orthorhombic SnCrO4 (space group Cmcm) by ML-r²SCAN+U -> predicted band-gap deformation potential dE_g/d ln V -0.82 eV
tetragonal ordered NbAl0.5Ga0.5 (space group P4/mmm) by ML-r²SCAN -> longitudinal speed of sound 5.74 km/s
tetragonal Sr2Pd4AgGe3 (space group P-4m2) by ML-r²SCAN -> single-crystal elastic constant C44 28.4 GPa
trigonal PbScUO6 (space group P-31c) by ML-r²SCAN -> formation energy per atom including spin-orbit coupling -2.84 eV per atom
monoclinic La2Cu3Rh2 (space group C2/m) by ML-r²SCAN -> real part of the dielectric function at 633 nm 0.9
orthorhombic LaTiO3 (space group Pnma) by ML-r²SCAN+U -> max. phononic bandgap width 41 cm⁻¹
tetragonal BaTa2O6 (space group P4/mmm), for T = 300 K by ML-r²SCAN -> lattice contribution to the thermal conductivity 7.8 W m-1 K-1
rhombohedral CaIrZnGe (space group R3m) by ML-r²SCAN -> interband part of Im ε(ω) at a photon energy of 1.25 eV 22.2